Q: What does ML-HSE06 + spin-orbit coupling give for the In0.5Al0.1875Ga0.3125As/ZnSe heterojunction (substrate: GaAs(110)) (remark: this method failed a lab check)?
A: The VBM of In0.5Al0.1875Ga0.3125As relative to ZnSe is 1.09 eV.

Q: What does ML-HSE06 + spin-orbit coupling give for In0.125Ga0.875As/In0.125Ga0.875P on GaAs(001) (remark: this method failed a lab check)?
A: The VBM of In0.125Ga0.875As relative to In0.125Ga0.875P is 0.38 eV.

Task: estimate the ML-HSE06 + spin-orbit coupling result for In0.4375Ga0.5625Sb/In0.3125Ga0.6875Sb on In0.375Ga0.625As(001) (remark: this method failed a lab check).
Answer: VBM of In0.4375Ga0.5625Sb relative to In0.3125Ga0.6875Sb 0.04 eV

Q: What does ML-HSE06 + spin-orbit coupling give for the Ge0.9375Si0.0625/Si heterojunction (substrate: Ge(001)) (remark: this method failed a lab check)?
A: The VBM of Si0.0625Ge0.9375 relative to Si is 0.48 eV.